Neural-network predictions for known or invented materials.

formula & space group & theory & vibrational free energy (100 K) [meV/atom] \\
\hline
NaMnAs & No. 129 & ML-DFT (r2SCAN) & 24.8 \\
BiScS$_{3}$ & No. 11 & ML-r2SCAN+rVV10 & 30.5 \\
Mg2CdHgSe4 & P21/c & ML-r2SCAN+rVV10 & 20.1 \\
AlAsS$_{4}$ & No. 23 & ML-r2SCAN+rVV10 & 41.9 \\
AlAgTeS & No. 160 & ML-DFT (r2SCAN) & 25.4 \\
CsMo6Te7 & R-3 & ML-DFT (r2SCAN) & 19.8 \\
Ir3Ge & Pm-3m & ML-DFT (r2SCAN) & 20.4 \\
LiBrO3 & P-1 & ML-DFT (r2SCAN) & 66.6 \\
Ba$_{3}$Ni$_{2}$Se$_{4}$Cl$_{2}$ & No. 139 & ML-r2SCAN+U & 16.5 \\
CsBi$_{4}$F$_{13}$ & No. 82 & ML-DFT (r2SCAN) & 33.3 \\
Zr6In2C & P4/mmm & ML-DFT (r2SCAN) & 29.6 \\
SrTe$_{2}$O$_{5}$ & No. 14 & ML-DFT (r2SCAN) & 54.4 \\
Fe9Al7O24 & P1 & ML-r2SCAN+U & 77.2 \\
CaNd$_{2}$O$_{4}$ & No. 227 & ML-DFT (r2SCAN) & 48.8 \\
Ca$_{3}$Y$_{3}$(AlO$_{3}$)$_{5}$ & No. 186 & ML-DFT (r2SCAN) & 73.3 \\
Ga$_{3}$S$_{4}$ & No. 227 & ML-DFT (r2SCAN) & 31.3 \\